Machine-learning estimates, not calculations

| Formula | Method | Remark | W$_{sep}$ [J m⁻²] |
|---|---|---|---|
| tetragonal NbAs(103)/tetragonal MnIr(110) | ML-r²SCAN+rVV10 | - | 3.2 |
| cubic Yb(111)/cubic CaTe(100) | ML-r²SCAN+rVV10 | this method failed a lab check: work of separation | 0.7 |
| orthorhombic Nb$_3$B$_4$(001)/tetragonal BaSe$_3$(001) | ML-r²SCAN+rVV10 | this method failed a lab check: work of separation | 2.9 |
| D03 Fe$_3$Si(111)/rhombohedral RbSmS$_2$(0001) | ML-r²SCAN+rVV10 | this method failed a lab check: work of separation | 0.3 |
| cubic Laves phase ZrW$_2$(110)/hexagonal Ta$_4$AlC$_3$(0001) | ML-r²SCAN+rVV10 | - | 4.7 |
| P21/c Pt5Se4(001) on Im-3m Mo(110) | ML-r²SCAN+rVV10 | - | 2.9 |
| P-31c Ti6O(0001) on Fd-3m YIr2(111) | ML-r²SCAN+rVV10 | - | 4.3 |
| marcasite-type CuSe$_2$(101)/NaCl-type HoS(100) | ML-r²SCAN+rVV10 | - | 1.5 |
| Ia-3 Dy2O3(110) on Fm-3m Na2Te(110) | ML-r²SCAN+rVV10 | - | 0.7 |
| tetragonal CuAlS$_2$(101)/cubic C(111) | ML-r²SCAN+rVV10 | - | 2.2 |
| cubic HfRu(110)/cubic CoGa(110) | ML-r²SCAN+rVV10 | - | 4.1 |
| δ-Ni$_2$Si(001)/half-Heusler VFeSb(110) | ML-r²SCAN+rVV10 | this method failed a lab check: work of separation | 3.1 |
| orthorhombic Cu$_2$SnTe$_3$(101)/orthorhombic Cu$_2$GeTe$_3$(101) | ML-r²SCAN+rVV10 | - | 0.8 |
| orthorhombic Ca$_3$VN$_3$(001)/tetragonal Ca$_3$BN$_3$(110) | ML-r²SCAN+rVV10 | - | 1.8 |
| CsCl-type NdZn(111)/hexagonal LaZn$_5$(0001) | ML-r²SCAN+rVV10 | - | 2.8 |
| D03 Fe$_3$Al(100)/cubic V$_3$Si(100) | ML-r²SCAN+rVV10 | - | 4.5 |
| Pm-3m YB6(110) on Pnma SrHfO3(001) | ML-r²SCAN+rVV10 | this method failed a lab check: work of separation | 2.2 |
| cubic CoSi(100)/D8m V$_5$Si$_3$(110) | ML-r²SCAN+rVV10 | - | 4 |
| hexagonal Ti(10$\bar{1}$1)/hexagonal VB$_2$(10$\bar{1}$1) | ML-r²SCAN+rVV10 | - | 5 |
| rhombohedral Ga$_2$O$_3$(01$\bar{1}$2)/orthorhombic InGaN$_2$(010) [wurtzite (10-10)] | ML-r²SCAN+rVV10 | - | 1.6 |
| Im-3m Fe(110) on Pmn21 Cu2ZnSiS4(010) | ML-r²SCAN+rVV10 | this method failed a lab check: work of separation | 1.4 |
| trigonal IrGe$_4$(0001)/bcc Mo(110) | ML-r²SCAN+rVV10 | - | 3.8 |
| Fddd BaAu2P4(001) on P-4m2 Ga2AsP(112) [zincblende (110)] | ML-r²SCAN+rVV10 | - | 1.1 |
| P6/mmm LaGa2(10-12) on Fm-3m Th(111) | ML-r²SCAN+rVV10 | - | 2.4 |
| cubic PdCu$_3$(100)/Ruddlesden-Popper Ca$_3$Ti$_2$O$_7$(100) | ML-r²SCAN+rVV10 | this method failed a lab check: work of separation | 1.1 |
| R-3m PtCoO2(0001) on Pm-3m Ti3AlC(111) | ML-r²SCAN+rVV10 | - | 7.2 |
| cubic RhSi(111)/rhombohedral Y$_2$C(0001) | ML-r²SCAN+rVV10 | - | 3.4 |
| monoclinic InTaO$_4$(110)/rhombohedral LaAlO$_3$(11$\bar{2}$0) | ML-r²SCAN+rVV10 | - | 1.7 |
| F-43m ScNiBi(110) on R-3m CuRhO2(10-14) | ML-r²SCAN+rVV10 | - | 2.8 |
| cubic YB$_{12}$(111)/trigonal Ti$_3$O(0001) | ML-r²SCAN+rVV10 | - | 8.7 |
| face-centered cubic Ag(111)/C15 MgCu$_2$(100) | ML-r²SCAN+rVV10 | - | 2.3 |
| cubic TbHg(100)/face-centered cubic Ag(110) | ML-r²SCAN+rVV10 | - | 2.3 |